Machine-learning estimates, not calculations

YCuO2(11-20) with a Ta2C(01-11) overlayer | ML-predicted r2SCAN+rVV10 (remark: this method failed a lab check: work of separation) | work per unit area to separate the interface into two free surfaces: 1.81 J/m²
NaCl(100) with a WB(001) overlayer | ML-predicted r2SCAN+rVV10 (remark: this method failed a lab check: work of separation) | work per unit area to separate the interface into two free surfaces: 0.37 J/m²
Cmcm TaB(001) on P4/mmm TaRu(101) | ML-predicted r2SCAN+rVV10 | work per unit area to separate the interface into two free surfaces: 4.84 J/m²
Si(110) with an YIr2(110) overlayer | ML-predicted r2SCAN+rVV10 (remark: this method failed a lab check: work of separation) | work per unit area to separate the interface into two free surfaces: 4.33 J/m²
MoN(10-10) with a WC(10-10) overlayer | ML-predicted r2SCAN+rVV10 | work per unit area to separate the interface into two free surfaces: 4.26 J/m²
β-W(110) with a Ba2Nb5O9(001) overlayer | ML-predicted r2SCAN+rVV10 | work per unit area to separate the interface into two free surfaces: 2.31 J/m²
FeSi2(110) with a Pr(0001) overlayer | ML-predicted r2SCAN+rVV10 (remark: this method failed a lab check: work of separation) | work per unit area to separate the interface into two free surfaces: 3.6 J/m²
SiO2(101) [I-42d] with a bcc W(110) overlayer | ML-predicted r2SCAN+rVV10 (remark: this method failed a lab check: work of separation) | work per unit area to separate the interface into two free surfaces: 2.53 J/m²
InSe(0001) [P-6m2] with a Mg2Sn(111) overlayer | ML-predicted r2SCAN+rVV10 | work per unit area to separate the interface into two free surfaces: 0.41 J/m²
Er(0001) with a TiC(100) overlayer | ML-predicted r2SCAN+rVV10 | work per unit area to separate the interface into two free surfaces: 3.04 J/m²
SrZn2As2(0001) with an YSF(0001) overlayer | ML-predicted r2SCAN+rVV10 | work per unit area to separate the interface into two free surfaces: 0.81 J/m²
RbAgO(110) with a hexagonal NbN(10-12) overlayer | ML-predicted r2SCAN+rVV10 (remark: this method failed a lab check: work of separation) | work per unit area to separate the interface into two free surfaces: 2.57 J/m²
MnPd(110) with a TiTe2(0001) overlayer | ML-predicted r2SCAN+rVV10 | work per unit area to separate the interface into two free surfaces: 1.31 J/m²
Pm-3m HfIr3(111) on R-3c Fe2O3(01-12) | ML-predicted r2SCAN+rVV10 (remark: this method failed a lab check: work of separation) | work per unit area to separate the interface into two free surfaces: 2.51 J/m²
ErMg(111) with a NiSb(0001) overlayer | ML-predicted r2SCAN+rVV10 | work per unit area to separate the interface into two free surfaces: 3.23 J/m²
P-3m1 ZrTe2(0001) on P-421m BaS3(001) | ML-predicted r2SCAN+rVV10 (remark: this method failed a lab check: work of separation) | work per unit area to separate the interface into two free surfaces: 0.19 J/m²
R-3m PtTe(0001) on P63/mmc InGaO3(0001) | ML-predicted r2SCAN+rVV10 (remark: this method failed a lab check: work of separation) | work per unit area to separate the interface into two free surfaces: 0.36 J/m²
Cr2AlC(0001) with a HfMo2(111) overlayer | ML-predicted r2SCAN+rVV10 | work per unit area to separate the interface into two free surfaces: 5.52 J/m²
Pd3Sn(100) with a NbPd3(001) overlayer | ML-predicted r2SCAN+rVV10 | work per unit area to separate the interface into two free surfaces: 5.36 J/m²
TiAl(101) with a Pd2Si(0001) overlayer | ML-predicted r2SCAN+rVV10 | work per unit area to separate the interface into two free surfaces: 3.37 J/m²
Cmmm Ta5B6(111) on Pm-3m Ti3AlN(100) | ML-predicted r2SCAN+rVV10 | work per unit area to separate the interface into two free surfaces: 3.47 J/m²
LiH(100) with a SrPd2(100) overlayer | ML-predicted r2SCAN+rVV10 (remark: this method failed a lab check: work of separation) | work per unit area to separate the interface into two free surfaces: 1.37 J/m²
MoP(10-10) with a CoPt(100) overlayer | ML-predicted r2SCAN+rVV10 | work per unit area to separate the interface into two free surfaces: 3.75 J/m²
SiC(110) (zinc blende structure)/La(001) interface | ML-predicted r2SCAN+rVV10 (remark: this method failed its lab check) | reversible work per unit area to separate the interface into two free surfaces: 2.79 J/m²
Cmcm YGe3(010) on Im-3m Ta(100) | ML-predicted r2SCAN+rVV10 | work per unit area to separate the interface into two free surfaces: 4.4 J/m²
BaAg2(011) with a Sm(0001) overlayer | ML-predicted r2SCAN+rVV10 | work per unit area to separate the interface into two free surfaces: 1.43 J/m²
HgCdO2(11-1) with a TiSe(10-10) overlayer | ML-predicted r2SCAN+rVV10 (remark: this method failed a lab check: work of separation) | work per unit area to separate the interface into two free surfaces: 2.57 J/m²
CuRhO2(01-12) with a BaO(100) overlayer | ML-predicted r2SCAN+rVV10 | work per unit area to separate the interface into two free surfaces: 1.06 J/m²
ThO2(110) (fluorite structure)/AgMg(110) interface | ML-predicted r2SCAN+rVV10 (remark: this method failed a lab check: a work of adhesion's change between two substrates) | reversible work per unit area to separate the interface into two free surfaces: 0.97 J/m²
Te(10-10) with a PbBrF(001) overlayer | ML-predicted r2SCAN+rVV10 | work per unit area to separate the interface into two free surfaces: 0.2 J/m²
tetragonal ZrO2(101) with a NaInSe2(11-20) overlayer | ML-predicted r2SCAN+rVV10 | work per unit area to separate the interface into two free surfaces: 0.71 J/m²
P6/mmm MgB2(10-11) on Fd-3m LuRh2(110) | ML-predicted r2SCAN+rVV10 | work per unit area to separate the interface into two free surfaces: 3.45 J/m²